* Si19Te8 [R3c], B on Si's site: an ML model of the study of a defect (r2SCAN, against HSE06's band edges) (remark: further charges may be stable) defect formation enthalpy at mid-gap EF under the growth conditions most favourable to the defect 0.99 eV